BiMgBa2Sb (space group Cmc2_1, #36), gallium atom occupying a magnesium lattice site (GaMg) by ML-HSE06 (remark: further charges may be stable) => (1+/0) donor level above the valence band 1.00 eV